Estimates, from a fitted model

Columns: ML-estimated heat of formation [eV/atom]; ML-estimated atomic volume Ω [Å³ per atom]
LiNO2 is -1.00, 11.1
Sr2Si3S8 is -1.40, 24
Na2TeBr6 is -1.02, 32
AgGdBr4 (No. 174) is -1.61, 29
Sr5N2 is -0.60, 33
Tm0.02Lu0.98H1.96Se0.02 is -0.74, 10.8
In3Tl9Tm3Y5 is -0.51, 25
Cs3CO3F is -2.14, 22
BO2 is -1.97, 12.3
Si15S19 is -0.62, 23
NiCrNaO3 is -1.94, 10.0
SrCl2O6 is -0.87, 15.4
AlKNF7 is -2.59, 13.6
Pd2Sb is -0.50, 16.9
calcium phosphide is -1.28, 27
TiPt2Al is -0.91, 15.0